-- ML-estimated Debye temperature θ_D of TiEr₂W (Im-3m, no. 229) is 165 K
-- ML-estimated thermal conductivity of Dy₂Co₂In (space group Cmmm, no. 65) is 9.0 W/m·K
-- ML-estimated Young's modulus of MnRu7 is 449 GPa
-- ML-estimated fundamental band gap of Co(BiO₃)₂ is 0.24 eV
-- ML-estimated fundamental band gap of CoYBiTe₄ is 0.20 eV
-- ML-estimated fundamental band gap of Y4LuSbS9 (Aea2) is 2.2 eV
-- ML-estimated volume per atom of VCaSeO₅Br (Pbca, no. 61) is 16.34 Å³/atom
-- ML-estimated Debye temperature θ_D of TaPdPb is 184 K
-- ML-estimated volume per atom of TiZn is 15.53 Å³/atom
-- ML-estimated fundamental band gap of Cu₁.₇₉Ni₀.₂₁O is 2.6 eV
-- ML-estimated formation enthalpy per atom of Al3H14K5 is -0.29 eV/atom
-- ML-estimated incompressibility of As₂PO₅ is 13.3 GPa
-- ML-estimated thermal conductivity of Ba₀.₇La₀.₀₀₁F₂.₃ is 1.51 W/m·K
-- ML-estimated a-axis lattice constant of PrCoP (I4₁md, no. 109) is 4.094 Å
-- ML-estimated linear thermal expansion coefficient of Sn(SbO₂)₂ is 9.3 10⁻⁶/K
-- ML-estimated fundamental band gap of Sc₀.₈In₀.₂OF is 5.4 eV